Estimates, from a fitted model

Columns: ML-estimated band gap [eV]; ML-estimated θ_D [kelvin]; ML-estimated room-temperature thermal conductivity [W/(m K)]
Ga₂O₂.₇₆S₀.₂₄ (Cc): 4.1 484 4.99
CsScIr₂O₆: 0.43 296 2.99
Ag2FeGeSe4: 1.3 190 0.55
K₂CeAs₂O₈: 2.7 323 2.43
Te₀.₉₆S₀.₀₄Fe: 0.54 193 2.84
Sc₀.₁SnBi₁₁.₉O₂₀: 3.1 245 1.14
Br3In13Se17: 1.8 169 0.95
Bi4Pb4S11: 0.9 188 0.72
EuFe₃B₄O₁₂: 2.4 535 6.2
Ba₀.₁Ca₀.₉Te: 3.5 234 3.16
K₆Ta₂.₇₇Nb₁.₂₃S₂₅: 2.0 205 0.96
CdGe₂Bi₂S₈: 1.8 220 0.67
Al₃DyS₆: 2.9 341 1.46
Mo2O9Rb2Se: 3.3 239 1.20
Hg3AsO0.02S3.98Cl (P63mc): 2.4 164 0.454
CdSe₀.₆₃S₀.₃₇: 1.9 194 5.2
AgLiSrGeS4: 2.4 264 0.86
Cd₀.₄Mg₁.₆Ge: 0.53 389 3.50
BaSe0.7965S0.1406O0.059: 3.2 202 2.05
Fe₂S₃O₈: 3.2 364 2.59
Zn₂Rb₂Ge₂S₇: 3.1 225 1.08
Zn₁.₀₀₁Ga₄.₁₂₂₈In₀.₂₆₃₂S₈.₆₁₃: 3.2 311 2.38
ZnNa₂Si₂S₆ (Cc): 3.8 281 1.38
ZnS₀.₂₅Se₀.₇₅: 2.8 285 6.8
LiYGe₄O₁₀: 5.3 457 2.66
Ag(SiP)3: 1.6 391 3.75
RbAl₀.₆B₀.₄H₄: 5.8 251 1.62
SnH5CI2.42Br0.58N2 (Amm2): 1.7 146 1.09
La₅Sr₆Si₂As₃O₂₅: 5.0 413 1.39
OsZn₂SeO₇ (P2₁): 3.0 290 1.73
RbHoMo₂O₈: 3.7 273 2.43
MgSn0.2Ge0.8Sb2: 0.73 231 3.73